Surrogate-model predictions

bulk 2H-WSe2, B in place of one W atom next to the W vacancy by ML-estimated HSE06 (remark: shallow levels aren't counted) -> thermodynamic -1/-2 level above the valence band 0.74 eV
alpha-CaF2, substitutional Y on the Ca site as a nearest neighbour of Mn at a site normally held by Ca by estimated HSE06 -> binding energy (attraction positive) for Mn_Ca(-1) + Y_Ca(-1) → Mn_Ca–Y_Ca(-2) 0.49 eV
c-BN, nearest-neighbor pair of substitutional S on the N sublattice and a Cu atom occupying a B site by ML-predicted HSE06 -> binding energy (positive if they attract) (Fermi level at the valence band's top) 0.5 eV
anatase TiO2, 1NN complex of the Zr-on-Ti substitution with Br occupying one O site by ML-HSE06 -> binding energy (attraction positive) for Br_O(+3) + Zr_Ti(0) → Br_O–Zr_Ti(+3) -0.15 eV
4H-SiC, Bi substituting for C paired with substitutional Ga on the C sublattice by ML-predicted HSE06 (remark: shallow levels aren't counted) -> position of the +1/0 level above the VBM 1.1 eV
B4 ZnO, Cr interstitial beside a missing O atom by ML-predicted HSE06 -> complex binding energy with E_F at the conduction band's bottom 0.78 eV
theta-Al2O3, nearest-neighbor pair of a H_i interstitial and substitutional I on the O sublattice by ML-HSE06 (remark: shallow levels aren't counted) -> +2/0 level relative to the VBM 3.72 eV
monoclinic ZrO2 (P21/c), As on Zr's site next to a vacancy of O by ML-HSE06 -> complex binding energy with E_F at mid-gap 0.42 eV
monoclinic HfO2, O at an interstitial site as a nearest neighbour of interstitial Co by ML-predicted HSE06 -> binding energy (positive if they attract) (Co_i(0) + O_i(-2) → Co_i–O_i(-2)) 0.39 eV
zinc-blende InP, As at a site normally held by In adjacent to H at an interstitial site by ML-HSE06 -> fixed-charge binding energy for As_In(0) + H_i(+1) → As_In–H_i(+1) 1.25 eV
sinoite (Si2N2O), nearest-neighbor pair of W at a Si site and a Sr atom occupying a Si site by ML-HSE06 (remark: shallow levels aren't counted) -> (+2/+1) level measured from the valence band maximum 0.77 eV
InGaZnO4 (P2/m), nearest-neighbour pair of the As_O substitutional defect and a single H interstitial, an ordered alloy by estimated HSE06 -> energy lowering upon pairing, As_O(-1) + H_i(+1) → As_O–H_i(0) 0.88 eV
wurtzite GaN (P63mc), first-neighbour pair formed by Na on the Ga sublattice and a vacant N site by surrogate HSE06 (remark: shallow levels aren't counted) -> position of the +1/-1 level above the VBM 1.31 eV
zircon, ZrSiO4, interstitial Re atom in charge state +1 by ML-r2SCAN -> kinetic barrier to long-range diffusion 1.36 eV
Sc2O3 (Ia-3), interstitially diffusing Nb in charge state +3, bixbyite by ML-HSE06 -> hopping barrier for long-range diffusion 2.29 eV
bixbyite In2O3, Be on In's site next to interstitial F by estimated HSE06 -> binding energy for E_F pinned at the host's own trapped hole's level 0.09 eV
hafnon (HfSiO4), nearest-neighbor pair of zirconium replacing a hafnium atom and tin on the hafnium site by estimated HSE06 -> binding energy associated with Sn_Hf(+1) + Zr_Hf(0) → Sn_Hf–Zr_Hf(+1) -0.06 eV
zinc-blende SiGe, Bi on the Si sublattice paired with As on the Si sublattice at nearest-neighbour distance, an ordered alloy by ML-predicted HSE06 (remark: shallow levels aren't counted) -> transition level above valence band (+2/0) 0.75 eV
cubic diamond (C), complex of N replacing a C atom and an O_C substitution by ML-estimated HSE06 -> energy gain upon N_C(+1) + O_C(0) → N_C–O_C(+1) 2.51 eV
zinc-blende CdTe, B_Cd substitution next to an O_i interstitial by estimated HSE06 -> binding energy when E_F lies at the conduction band's bottom 0.41 eV
HfZrO4 (Pc), Na on the Zr sublattice and substitutional Si on the Hf site side by side, an ordered alloy by estimated HSE06 (remark: shallow levels aren't counted) -> transition level above valence band (-1/-3) 1.82 eV
zinc-blende GaAs, calcium substituting for gallium paired with lanthanum at a gallium site by estimated HSE06 -> binding energy when E_F lies at the valence band's top 0.07 eV
Ga2O3, interstitial H atoms in charge state -1, β-phase by estimated HSE06 -> kinetic barrier to long-range diffusion 0.91 eV
zinc-blende GaP, Ta occupying one Ga site adjacent to the Cu interstitial by surrogate HSE06 -> complex binding energy with E_F at the conduction band's bottom 0.68 eV